These calculated values have been blurred a little, so none is exact

Crystal, Symmetry, System, Functional, Remark, Result
Ga1 N1, -, "migration of the B interstitial, +1 charge state", approximate HSE06, -, migration barrier (within the (0 0 1) plane) 1.15 eV
Mg1 O1, -, "vacancy-mediated Cl diffusion on the O sublattice, +3 charge state", approximate HSE06, -, migration barrier (in all three dimensions) 1.85 eV
O3 Y2, #206, "migration of the Ru interstitial, bixbyite, +2 charge state", approximate r2SCAN, "At the highest saddle the closed shell isn't the lowest electronic state; If the spin changes on the way, to 2 unpaired electrons, the barrier in r2SCAN could be as low as 3.00 eV; If the spin changes on the way, to 2 unpaired electrons, the barrier in HSE06 could be as low as 3.08 eV; If the spin changes on the way, to 4 unpaired electrons, the barrier in r2SCAN in the smaller cell could be as low as 3.35 eV", migration barrier (in all three dimensions) 4.2 eV
Al2O3, C2/m, "Si migration by the interstitial mechanism, θ-phase, charge 0", approximate r2SCAN, -, migration barrier (along [0 1 0]) 0.18 eV